Task: estimate the ML model of a learned potential result for melt-quenched amorphous SiYOxNy (Si:Y = 68:32, O:N = 81:19).
Answer: mass per unit volume 3.42 g/cm3

Q: What does ML-r²SCAN+rVV10 give for P4/mmm CoPt (001) deposited on Fm-3m NaH (100) (remark: this method failed a lab check)?
A: The work of separation per unit area is 1.10 J m⁻².

Task: estimate the ML-r²SCAN result for K4SnAs2F14 (space group P-1).
Answer: total (electronic + ionic) dielectric constant 6.8

Q: What does ML-RPBE give for the (001) surface plane of V3Mn4Al (space group Pmmm)?
A: The ΔE_H (RPBE) is -0.61 eV.

Task: estimate the ML-r²SCAN result for the (100) surface plane of TlGaSi2O6 (space group I4_1/a) (from the bulk band edges).
Answer: E_vac − E_VBM 7.49 eV

Task: estimate the ML-r²SCAN result for MnCd3Se4 (space group P-43m).
Answer: ε∞ (r2SCAN) 6.29

Q: What does an ML model of a dielectric-dependent hybrid with spin–orbit coupling give for β-Al1.5Ga0.5O3/β-In0.25Ga1.75O3 on β-Al1.5In0.25Ga0.25O3(010) (remark: this method failed a lab check)?
A: The hole barrier from β-Al1.5Ga0.5O3 into β-In0.25Ga1.75O3 is -0.15 eV.

Q: What does ML-r²SCAN give for Ca3CrN4 (space group Pbca) (remark: without LO-TO splitting)?
A: The ω_max(Γ) is 920 cm-1.

Q: What does ML-r²SCAN give for a-Fe0.87Ni0.05B0.08 (remark: a learned potential made the glass)?
A: The formation energy is 0.09 eV per atom.

Q: What does ML-r²SCAN+U give for LiTl2CrF6 (space group Fm-3m)?
A: The ΔHf is -2.68 eV per atom.

Task: estimate the ML-r²SCAN result for NiGeSi3B28As30 (space group Cm) (at 300 kelvin).
Answer: isotope-pure lattice thermal conductivity (LTC) 66 W/mK

Q: What does ML-r²SCAN+rVV10 give for the (11-20) surface plane of Nb3Zn7SiSe8 (space group P3m1)?
A: The surface formation energy is 0.77 J m⁻².